{"compound": "K7CuMo8O24", "space_group": "P4mm", "method": "ML-r2SCAN meta-GGA", "formation energy from the elements [eV atom⁻¹]": -2.14}
{"compound": "MgMn2Cu6Sn3S12", "space_group": "Pccm", "method": "ML-r2SCAN meta-GGA", "electronic contribution to the dielectric constant from r2SCAN": 9.1}
{"compound": "amorphous Si64Al18N18 oxynitride with 51% N", "method": "ML-r²SCAN+rVV10", "remark": "a learned potential made the glass", "energy of formation [eV atom⁻¹]": -1.80}
{"compound": "SbSF", "space_group": "Cm", "system": "at 300 K", "method": "ML-r²SCAN+rVV10", "κL (isotopically pure) [W/(m·K)]": 1.88}
{"compound": "P4/mmm SrNb4O6(001) on Fm-3m CaF2(111)", "method": "ML-r²SCAN+rVV10", "remark": "this method failed a lab check", "work of separation [J/m2]": 0.69}
{"compound": "Al2TiBr8", "space_group": "C2/c", "method": "ML-r²SCAN+U+rVV10", "remark": "without LO-TO splitting", "ω_max(Γ) [cm⁻¹]": 448}
{"compound": "Zr3In/ZnSe(001) Schottky junction", "method": "ML-r2SCAN meta-GGA", "interface energy E_int [J/m2]": -0.40}
{"compound": "Ca2YHf5InPd2", "space_group": "P4/mbm", "method": "ML-r2SCAN meta-GGA", "remark": "without LO-TO splitting", "ω_max(Γ) [cm⁻¹]": 210}